ML estimates for known or invented materials.

crystal & space group & theory & result \\
\hline
TiY$_6$CaSe$_6$ & I4/mmm, tetragonal & ML-r2SCAN & interband ε2 (1.25 eV) 15.1 \\
Mg3Pt8Si & R3m & ML-r2SCAN & Debye temperature 275 K \\